Co8FeHf3 (R3m, #160), Co_Fe + Fe_Co antisite pair, charge: 0 by ML-r²SCAN → energy to exchange two nearby atoms -0.08 eV
PtSc (Pm-3m), Sc and Pt on each other's sites, charge: 0 by ML-r²SCAN → energy to exchange two nearby atoms 3.01 eV